Predictions of a model fitted to DFT for real and hypothetical materials (not calculations):

an ML model of the study of adsorption in HSE06 (starting from r2SCAN's structures) run on hexagonal Ni₆AsAl₅ (P6̄m2, hexagonal), (0001) surface finished: adsorption energy of NH3 by HSE06 = -0.88 eV
ML-r²SCAN run on tetragonal BaSrFe₂O₆ (P4/mmm, tetragonal), (104) surface finished: adsorption energy of CH3 by r2SCAN = -0.20 eV
ML-RPBE run on NdIn2Zn9 (I41/amd), (210) surface finished: adsorption energy of H by RPBE = -0.04 eV
an ML model of the study of adsorption in HSE06 (starting from r2SCAN's structures) run on orthorhombic YHoSi₂ (Amm2, orthorhombic), (001) surface finished: adsorption energy of O by HSE06 = -1.77 eV
an ML model of the study of adsorption in HSE06+D4 (starting from r2SCAN's structures) run on orthorhombic Ca₈Ti₂Sb₂O₉ (Ima2, orthorhombic), (010) surface finished: adsorption energy of O by HSE06+D4 = -0.23 eV
ML-RPBE run on MgIn4GaAu3 (Cmcm), (010) surface finished: adsorption energy of NH by RPBE = 0.52 eV
an ML model of the study of adsorption in HSE06+D4 (starting from r2SCAN's structures) run on Th2Rh5B4 (Fmmm), (010) surface finished: adsorption energy of H2O by HSE06+D4 = -1.14 eV
ML-RPBE run on chalcopyrite ZnSiSb₂, (100) surface finished: adsorption energy of N by RPBE = -0.33 eV
an ML model of the study of adsorption in HSE06+D4 (starting from r2SCAN's structures) run on monoclinic Sc₆N₅ (C2/m, monoclinic), (131) surface finished: adsorption energy of H by HSE06+D4 = -1.01 eV
an ML model of the study of adsorption in HSE06 (starting from r2SCAN+rVV10's structures) run on monoclinic Ce₂W₃O₁₂ (C2/c, monoclinic), (021) surface finished: adsorption energy of H by HSE06 = 0.19 eV
an ML model of the study of adsorption in HSE06+D4 (starting from r2SCAN's structures) run on tetragonal Ca₆Mg₂Cd (P4₂/mnm, tetragonal), (110) surface finished: adsorption energy of Cl by HSE06+D4 = -3.14 eV
an ML model of the study of adsorption in HSE06+D4 (starting from r2SCAN's structures) run on orthorhombic Sc₂OsC₂ (Pnma, orthorhombic), (100) surface finished: adsorption energy of H by HSE06+D4 = -1.20 eV